Estimates for ideal, clean interfaces

[estimated r2SCAN+rVV10] CuNbO3 (110)/TeO2 (101) interface: work of separation = 0.84 J/m²
[estimated r2SCAN+rVV10] Y5Si3 (10-10)/SrCN2 (11-20) interface (remark: this method failed a lab check: work of separation): work of separation = 1.13 J/m²
[estimated r2SCAN+rVV10] Na (110)/CuAlTe2 (110) interface (remark: this method failed a lab check: work of separation): work of separation = 0.89 J/m²
[estimated r2SCAN+rVV10] Li (100)/Ac (100) interface: work of separation = 1.02 J/m²
[estimated r2SCAN+rVV10] P63/mmc Tc(0001) on P42/mnm ZnSb2O6(100) (remark: this method failed a lab check: work of separation): work of separation = 3.11 J/m²
[estimated r2SCAN+rVV10] Sr (111)/litharge-type SnO (001) (remark: this method failed a lab check: a work of adhesion's change between two substrates): work of separation = 0.58 J/m²
[estimated r2SCAN+rVV10] R-3m KErS2(10-11) on P-3m1 Er2O2Se(01-11): work of separation = 0.62 J/m²
[estimated r2SCAN+rVV10] P42/mnm SnO2(110) on Pm-3m PbTiO3(110): work of separation = 1.4 J/m²
[estimated r2SCAN+rVV10] ZnCr2O4 (100)/PdSe2 (001) interface: work of separation = 0.58 J/m²
[estimated r2SCAN+rVV10] Fm-3m DyH2(111) on P2/c GdTaO4(001) (remark: this method failed a lab check: work of separation): work of separation = 1.28 J/m²
[estimated r2SCAN+rVV10] PtGe2 (010)/LaYO3 (110) interface (remark: this method failed a lab check: work of separation): work of separation = 1.06 J/m²
[estimated r2SCAN+rVV10] RuAl (100)/Rb2SnCl6 (111) interface (remark: this method failed a lab check: work of separation): work of separation = 1.41 J/m²